Estimates for ideal, clean interfaces

1. NaInS2(10-14) [R-3m] with a PrMg(100) [Pm-3m] overlayer: ML-estimated r²SCAN+rVV10 (remark: this method failed a lab check: work of separation) ideal work of separation 1.87 J m-2
2. Al(001) on a CaF2(111) (fluorite structure) substrate: ML-estimated r²SCAN+rVV10 (remark: this method failed a lab check: a work of adhesion's change between two substrates) ideal work of separation 0.3 J m-2
3. ZrSe2(0001) [P-3m1] with a Hf3AlN(001) [Cmcm] overlayer: ML-estimated r²SCAN+rVV10 (remark: this method failed a lab check: work of separation) ideal work of separation 1.58 J m-2
4. Fm-3m Ir(100) on F-43m CuCl(110): ML-estimated r²SCAN+rVV10 (remark: this method failed a lab check: work of separation) ideal work of separation 2.03 J m-2
5. GeSe(100) [Pnma] with a CdTe(110) [F-43m] overlayer: ML-estimated r²SCAN+rVV10 ideal work of separation 0.27 J m-2
6. Co(10-10) [P6_3/mmc] with a NbN(10-10) [P-6m2] overlayer: ML-estimated r²SCAN+rVV10 ideal work of separation 2.8 J m-2
7. CuRhO2(10-14) [R-3m] with a PtTe2(0001) [P-3m1] overlayer: ML-estimated r²SCAN+rVV10 (remark: this method failed a lab check: work of separation) ideal work of separation 0.85 J m-2
8. Hf2N2S(0001) [P-3m1] with a LaCd(111) [Pm-3m] overlayer: ML-estimated r²SCAN+rVV10 (remark: this method failed a lab check: work of separation) ideal work of separation 1.63 J m-2
9. Zr(0001) on a Mo-terminated Mo3Si(001) (A15 structure) substrate: ML-estimated r²SCAN+rVV10 (remark: this method has passed no lab check, and failed one on pairs that react) ideal work of separation 4.1 J m-2
10. PbSe(110) [Fm-3m] with a TiNb3O6(10-11) [R-3] overlayer: ML-estimated r²SCAN+rVV10 ideal work of separation 0.93 J m-2
11. Na(110) [Im-3m] with a HfMo2(100) [Fd-3m] overlayer: ML-estimated r²SCAN+rVV10 ideal work of separation 1.49 J m-2
12. CdCl2(0001) [R-3m] with a PtSb(10-10) [P6_3/mmc] overlayer: ML-estimated r²SCAN+rVV10 (remark: this method failed a lab check: work of separation) ideal work of separation 0.2 J m-2